# Output of a DFT surrogate for materials that may not exist

With ML-r²SCAN, we obtain for Li3AlMo2O6(NbO4)2 (space group P-1) a cohesive energy (E_coh) of 5.84 eV/atom. Calculations on La2O4IrAu (space group Amm2) with ML-r²SCAN yield a cohesive energy (E_coh) of 6.10 eV/atom. With ML-r²SCAN, we obtain for Sm2Cd3Sn3 (space group Pmmm) a cohesive energy (E_coh) of 3.08 eV/atom. Calculations on MnAgAl (space group P4/mmm) with ML-r²SCAN yield a cohesive energy (E_coh) of 3.35 eV/atom. Calculations on Cu2AuSn (space group Ama2) with ML-r²SCAN yield a cohesive energy (E_coh) of 3.61 eV/atom. With ML-r²SCAN, we obtain for V4Rh5Fe5 (space group Pm) a cohesive energy (E_coh) of 5.20 eV/atom. With ML-r2SCAN+rVV10, we obtain for Sn3At4Br2 (space group Fdd2) a cohesive energy (E_coh) of 2.70 eV/atom. Calculations on CaLa3Zn2 (space group P4/mmm) with ML-r²SCAN yield a cohesive energy (E_coh) of 2.99 eV/atom. Calculations on MgAu2Ga2 (space group P63/mmc) with ML-r²SCAN yield a cohesive energy (E_coh) of 3.19 eV/atom. Calculations on PoO(TiO3) (space group Ima2) with ML-r²SCAN yield a cohesive energy (E_coh) of 5.17 eV/atom. Calculations on ZrTaRu2 (space group Fm-3m) with ML-r²SCAN yield a cohesive energy (E_coh) of 7.08 eV/atom. With ML-r²SCAN, we obtain for Mn2RuN (space group R3m) a cohesive energy (E_coh) of 4.68 eV/atom. Calculations on Ti5InSb3 (space group P63/mcm) with ML-r²SCAN yield a cohesive energy (E_coh) of 4.24 eV/atom. With ML-r²SCAN, we obtain for Hf3CSe2 (space group P63/mmc) a cohesive energy (E_coh) of 6.65 eV/atom. Calculations on NaY2Te4 (space group Pnma) with ML-r2SCAN+rVV10 yield a cohesive energy (E_coh) of 4.27 eV/atom. With ML-r2SCAN+rVV10, we obtain for Hg12H12TlN4O4 (space group C2/c) a cohesive energy (E_coh) of 2.30 eV/atom. With ML-r²SCAN, we obtain for Tb4Os7B6 (space group Im-3m) a cohesive energy (E_coh) of 6.97 eV/atom. With ML-r2SCAN+rVV10, we obtain for NaMgF3 (space group R-3) a cohesive energy (E_coh) of 4.66 eV/atom. Calculations on Na3Hf4Ti2N9 (space group Cmc21) with ML-r²SCAN yield a cohesive energy (E_coh) of 6.06 eV/atom. With ML-r2SCAN+rVV10, we obtain for Cs2SnP2 (space group Ibam) a cohesive energy (E_coh) of 2.92 eV/atom. With ML-r²SCAN, we obtain for Ba7AlGaGe3 (space group C2/m) a cohesive energy (E_coh) of 3.25 eV/atom. With ML-r²SCAN, we obtain for Cs3Na2ScF9 (space group P-3m1) a cohesive energy (E_coh) of 4.23 eV/atom. With ML-r²SCAN, we obtain for Y4Co3 (space group I4/mmm) a cohesive energy (E_coh) of 4.43 eV/atom. Calculations on Sc2ZnIn9 (space group P4/mmm) with ML-r²SCAN yield a cohesive energy (E_coh) of 2.81 eV/atom. Calculations on K8Te9Mo3Os4O48 (space group R-3m) with ML-r²SCAN yield a cohesive energy (E_coh) of 4.40 eV/atom. With ML-r²SCAN, we obtain for Na6O (space group P63/m) a cohesive energy (E_coh) of 1.88 eV/atom. With ML-r2SCAN+rVV10, we obtain for Ca4CrSb (space group I41/amd) a cohesive energy (E_coh) of 2.94 eV/atom. With ML-r²SCAN, we obtain for CsGaTeS (space group I4/m) a cohesive energy (E_coh) of 3.20 eV/atom. With ML-r2SCAN+rVV10, we obtain for BiSn3S6 (space group P-1) a cohesive energy (E_coh) of 3.55 eV/atom. Calculations on La5Y5Sc2 (space group C2/m) with ML-r²SCAN yield a cohesive energy (E_coh) of 3.97 eV/atom. Calculations on Rb4Ag2Ru6O15 (space group Fm-3m) with ML-r²SCAN yield a cohesive energy (E_coh) of 4.45 eV/atom. With ML-r²SCAN, we obtain for Ca7Ir8N8 (space group C2/m) a cohesive energy (E_coh) of 5.42 eV/atom.